| crystal | method | remark | Ec − EF at the interface [eV] |
|---|---|---|---|
| Ti2Ga on H-terminated diamond(110) | ML-r2SCAN with HSE06 band edges | this method failed a lab check | 4.91 |